ML estimates for materials that may not exist

[ML-r²SCAN] monoclinic Ag2PdTi (space group P2/m): bulk resistivity at room temperature = 25 uOhm cm
[ML-r²SCAN] Mg4AgGa (space group C2/m): bulk resistivity at room temperature = 9 uOhm cm
[ML-GGA-PBEsol] Y11Se10S3 (space group Cm): bulk resistivity at room temperature = 39 uOhm cm
[ML-r²SCAN] hexagonal Al3Ta12C8 (space group P6_3/mcm): bulk resistivity at room temperature = 54 uOhm cm
[ML-r²SCAN] rhombohedral Ga3Mg9SrBa2 (space group R3m): bulk resistivity at room temperature = 48 uOhm cm
[ML-r²SCAN] monoclinic Ru5Al6 (space group C2/m): bulk resistivity at room temperature = 25 uOhm cm
[ML-r²SCAN] orthorhombic Al2GaSiAu2 (space group Fmmm): bulk resistivity at room temperature = 14 uOhm cm
[ML-r²SCAN] hexagonal Cu3Fe2Sc3 (space group P-62m): bulk resistivity at room temperature = 39 uOhm cm
[ML-r²SCAN] triclinic AuInSc2La2 (space group P1): bulk resistivity at room temperature = 160 uOhm cm
[ML-r²SCAN] rhombohedral Al4Be16Rh3Ir (space group R3m): bulk resistivity at room temperature = 21 uOhm cm
[ML-r²SCAN] tetragonal Ga2Ag2Th (space group I4/mmm): bulk resistivity at room temperature = 19 uOhm cm
[ML-r²SCAN] tetragonal AgPtBaSb2 (space group P4/nmm): bulk resistivity at room temperature = 26 uOhm cm
[ML-r²SCAN] orthorhombic CoBe2Tm12Sb2As4 (space group Cmcm): bulk resistivity at room temperature = 113 uOhm cm
[ML-GGA-PBEsol] trigonal Y3Li2P (space group P-3m1): bulk resistivity at room temperature = 90 uOhm cm
[ML-r²SCAN] ScMgZn2 (space group Fm-3m): bulk resistivity at room temperature = 9 uOhm cm
[ML-r²SCAN] monoclinic Ag3Se4 (space group C2/m): bulk resistivity at room temperature = 78 uOhm cm
[ML-PBEsol with spin–orbit coupling] rhombohedral RuCoAs2 (space group R3m): bulk resistivity at room temperature = 36 uOhm cm
[ML-PBEsol with spin–orbit coupling] orthorhombic Ru5V2Ge (space group Pbam): bulk resistivity at room temperature = 55 uOhm cm
[ML-r²SCAN] rhombohedral YGe2 (space group R-3m): bulk resistivity at room temperature = 43 uOhm cm
[ML-GGA-PBEsol] trigonal Zn6NiCa (space group P3m1): bulk resistivity at room temperature = 18 uOhm cm
[ML-r²SCAN] trigonal AlPdMg (space group P-3m1): bulk resistivity at room temperature = 8 uOhm cm
[ML-r²SCAN] LiHfZr4N6 (space group Pmmm): bulk resistivity at room temperature = 25 uOhm cm
[ML-r²SCAN] RuIr3O8 (space group Immm): bulk resistivity at room temperature = 12 uOhm cm
[ML-GGA-PBEsol] trigonal V2ZrN3 (space group P-3m1): bulk resistivity at room temperature = 72 uOhm cm